Surrogate-model predictions

Task: estimate the surrogate HSE06 result for P at an O site paired with a vacant O site in alpha-quartz SiO2 (space group P3221).
Answer: binding energy in the neutral charge state 1.14 eV

Task: estimate the surrogate HSE06 result for the nearest-neighbour pair of Be occupying one Al site and the H_i defect in sapphire (Al2O3).
Answer: neutral complex dissociation energy 6.12 eV

Q: What does ML-HSE06 give for the F interstitial in the first coordination shell of the Hf-on-Ga substitution in wurtzite GaN (remark: shallow levels aren't counted)?
A: The E(+1/0) − E_VBM is 0.23 eV.

Q: What does surrogate HSE06 give for As at a site normally held by O immediately neighbouring the Cu_i defect in HfO2 (space group Pca21)?
A: The defect-pair binding energy for As_O(+5) + Cu_i(+3) → As_O–Cu_i(+8) is -1.26 eV.

Q: What does ML-estimated r2SCAN give for tungsten hopping via vacancies in Sc2O3 (space group Ia-3) (bixbyite, on Sc's site, paired with a vacancy of Sc, charge 0)?
A: The hopping barrier for long-range diffusion is 3.36 eV.

Task: estimate the ML-estimated HSE06 result for As on Ga's site next to Zr on Ga's site in β-Ga2O3.
Answer: binding energy evaluated at the host's own trapped hole's level -0.6 eV

Task: estimate the surrogate HSE06 result for interstitially diffusing Au carrying total charge -1 in BeO (wurtzite).
Answer: long-range migration barrier 1.14 eV

Task: estimate the surrogate HSE06 result for O at an interstitial site and Ag occupying one Zr site on neighbouring sites in monoclinic ZrO2.
Answer: defect-pair binding energy for Ag_Zr(-2) + O_i(0) → Ag_Zr–O_i(-2) 0.68 eV

Task: estimate the ML-estimated HSE06 result for the first-neighbour pair formed by an extra H atom between lattice sites and Se on the Si sublattice in diamond cubic Si (remark: shallow levels aren't counted).
Answer: transition level above valence band (+1/0) 1.04 eV

Q: What does surrogate HSE06 give for Sc on Zn's site next to interstitial H in zinc-blende ZnTe?
A: The binding energy when E_F lies at the conduction band's bottom is 0.27 eV.

Q: What does ML-estimated HSE06 give for the first-neighbour pair formed by Cl at an interstitial site and Na at an interstitial site in antiferrodistortive SrTiO3?
A: The binding energy at E_F = the host's own trapped hole's level is 0.11 eV.

Q: What does surrogate HSE06 give for Co at an interstitial site as a nearest neighbour of a single F atom replacing As in zinc-blende GaAs (space group F-43m)?
A: The binding energy associated with F_As(0) + Co_i(+1) → F_As–Co_i(+1) is 0.68 eV.

Task: estimate the surrogate HSE06 result for an interstitial Cr atom adjacent to the P-on-N substitution in orthorhombic Si2N2O (remark: shallow levels aren't counted).
Answer: ε(-1/-2) above the valence band maximum 6.18 eV

Task: estimate the surrogate HSE06 result for Ag on Ge's site next to P on Ge's site in diamond-cubic Ge (space group Fd-3m) (remark: shallow levels aren't counted).
Answer: CBM-referenced depth of ε(0/-1) 0.41 eV

Task: estimate the estimated HSE06 result for O substituting for C paired with the Bi-on-Si substitution at nearest-neighbour distance in beta-SiC (remark: shallow levels aren't counted).
Answer: thermodynamic charge transition level (+2/+1) from the valence band 0.78 eV

Q: What does surrogate HSE06 give for Hf occupying one Si site as a nearest neighbour of one Cd atom in place of a host Si atom in β-Si3N4?
A: The binding energy (positive if they attract) (Cd_Si(-1) + Hf_Si(0) → Cd_Si–Hf_Si(-1)) is 0.21 eV.